Surrogate-model predictions

When hexagonal Sc<sub>5</sub>Si<sub>3</sub>(0001) on top of cubic Rb<sub>2</sub>O(111) is calculated with ML-estimated r2SCAN+rVV10 (remark: this method failed a lab check: work of separation), the ideal work of separation is 1.77 J m⁻².
When tetragonal Pr<sub>2</sub>O<sub>2</sub>Te(101) on top of hexagonal Sc<sub>2</sub>O<sub>2</sub>S(0001) is calculated with ML-estimated r2SCAN+rVV10, the ideal work of separation is 0.53 J m⁻².
We ran ML-estimated r2SCAN+rVV10 on orthorhombic RuSb<sub>2</sub>(010) on top of trigonal BaSb<sub>2</sub>O<sub>6</sub>(11-20) and found that its ideal work of separation is 1.19 J m⁻².
When hexagonal NbN(10-10) on top of tetragonal CuAl<sub>2</sub>(101) is calculated with ML-estimated r2SCAN+rVV10, the ideal work of separation is 2.42 J m⁻².
When Fd-3m YIr2(100) on Cmcm CaPtO3(110) is calculated with ML-estimated r2SCAN+rVV10 (remark: this method failed a lab check: work of separation), the ideal work of separation is 3.89 J m⁻².
We ran ML-estimated r2SCAN+rVV10 on hexagonal Re(0001) on top of tetragonal Pd<sub>4</sub>S(110) and found that its ideal work of separation is 4.56 J m⁻².
We ran ML-estimated r2SCAN+rVV10 on Pd(001)/PdCoO<sub>2</sub>(01−11) (delafossite structure) (remark: this method has passed no lab check, and failed one on pairs that react) and found that its ideal work of separation is 2.11 J m⁻².
We ran ML-estimated r2SCAN+rVV10 on bct In(101) on top of tetragonal TaTe<sub>4</sub>(100) and found that its ideal work of separation is 0.58 J m⁻².